Estimates, from a fitted model

Columns: ML-estimated band gap [eV]; ML-estimated formation enthalpy [eV/atom]
Ca7Sc8Fe2SeO21, 2.77, -3.4
BaCuSe2 (P-42c), 1.09, -1.2
Na2S0.96Se0.04O3, 5.44, -1.9
SrCdGeSe4, 2.45, -1.0
Ca0.5Ba1.5H3Cl, 3.12, -1.2
EuGa2Ir4Ge4, 0.29, -0.59
Cd2PdO4, 1.57, -1.0
Sn0.7In0.3S, 1.17, -0.56
Nd2ZnPdO6 (P21/c), 1.81, -2.5
Nd3W0.8Te0.2Cl3O6, 3.47, -3.0
Ba2LiIO6, 3.71, -2.1
Bi2S2.97O0.03, 1.24, -0.31
Hg2SO, 1.97, -0.42
Ba3Sb2(SeO4)4, 4.14, -1.9
Mg3Bi2S7, 1.59, -0.9
AlSb2Se4Br, 1.45, -0.56